Estimates, from a fitted model

# ML-estimated formation enthalpy [eV/atom]; ML-estimated room-temperature thermal conductivity [W/(m K)]
RhBr$_3$ (rhodium bromide), -0.59, 1.96
Pb$_9$Se$_{13}$, -0.35, 0.67
RuPd, 0.07, 84
V$_2$SrGeO$_8$ [C2/m], -2.50, 2.90
CrBa$_6$B$_2$NO$_{13}$, -2.74, 1.26
TlNaRb$_2$Cl$_6$ [Fm$\bar{3}$m], -1.71, 0.81
Bi$_4$Cl$_2$O$_5$, -1.33, 1.14
Hf$_{0.8}$Ti$_{0.2}$, -0.03, 20.0
FH2BrO, -0.78, 0.95
Mo$_2$Nb, -0.04, 62
GeMn7O12, -2.03, 4.21
SeTeO$_5$, -0.94, 3.32
Ni$_4$Al$_8$Er, -0.57, 29.0
Ta4Si5, -0.50, 17.1
CeSn$_{1.72}$Zn$_{1.28}$, -0.56, 3.43
Li$_5$O$_3$, -1.99, 13.2
HoO2, -3.39, 5.2
BrF2, -0.84, 1.38
Li$_5$ClO$_6$, -1.61, 2.53
Zn$_4$Ca [Cmcm], -0.24, 47.2
ZnC, 0.25, 9.7
NdRbCs$_2$Br$_6$, -2.17, 0.477
Ca$_2$NBr (calcium nitride bromide), -1.65, 3.72
LuSi$_3$, -0.38, 24.0
Bi$_2$Cr [I4/mcm], 0.02, 5.6
Nb$_2$Hf, -0.05, 17.2
Pt$_3$CrK$_6$I$_{15}$, -0.94, 0.54
Cr$_3$N, -0.36, 9.0
TlBr$_3$ (thallic bromide), -0.58, 0.433
Sn$_3$O, -0.61, 13.8
Zr$_{0.6}$Mn$_{0.4}$N$_{0.56}$ [Fm$\bar{3}$m], -1.33, 15.5
Co$_2$S$_3$ (cobaltic sulfide), -0.53, 7.7